A fitted model's guesses for possibly hypothetical materials (not simulated directly):

We ran ML-r2SCAN on AlGeS3 (P2_1/c) and found that its electronic permittivity by r2SCAN is 5.60. When ZnCaO2 (I-42d) is calculated with ML-HSE06, the electronic permittivity is 3.26.